Estimates, from a fitted model

# ML-estimated formation enthalpy [eV per atom]; ML-estimated mean atomic volume [Å³/atom]; ML-estimated room-temperature thermal conductivity [W m⁻¹ K⁻¹]; ML-estimated melting point [kelvins]
Na3ScI6: -1.43 38 0.68 798
EuSCl: -2.35 23 1.9 1362
TiCu3: -0.08 12.8 28 1313
Gd3AgO3F4: -3.61 14.0 1.9 1706
Y3Co5O12: -2.36 10.8 7.7 2038
platinum(IV) bromide: -0.36 28 1.4 510
CaCeO3: -3.56 14.6 4.5 2220
Cu0.53Fe0.0864Sc0.4536Cr2.05Se4: -0.83 20 2.0 1414
MgF3: -3.01 11.6 7.8 911
CdHBr: -0.50 21 1.2 484
Pd3Rh: 0.04 14.5 70 1749
HoSbO4: -2.70 12.6 5.3 2058
Al2FeRh: -0.68 12.9 37 1790
Ni2AgAl: -0.29 13.0 90 1390
SiBi4: 0.01 31 9 553
As2F14IrNa4: -2.39 13.8 0.9 631
Cu0.4Sr0.6AsO5.5H4: -1.45 10.4 1.9 808
Ni3Hg3Te7: -0.20 25 5.9 905
Fe2.92Ba1.02Te1.8Se0.2: -0.59 23 1.6 1367
INO (R3m, no. 160): 0.24 24 2.1 322
AgH: 0.19 11.3 3.5 696
Sr2LiH5: -0.55 12.5 3.3 1097
LiMn2S4: -0.93 18.1 2.1 1136
SCO5: -1.28 12.2 4.4 464